Machine-learning estimates, not calculations

| formula | system | method | remark | transition level below conduction band (+1/0) [eV] |
|---|---|---|---|---|
| 4H-SiC | interstitial F next to interstitial N | ML-HSE06 | shallow levels aren't counted | 2.22 |